At the ML-r2SCAN level, the (0001) surface of PbZrPoO6 (P-31c) shows a surface energy of 0.52 J/m2. At the ML-r2SCAN level, Y$_{4}$Sc$_{2}$AlNi$_{9}$(0 0 1) (P2$_{1}$/m) shows a surface energy of 1.38 J/m2.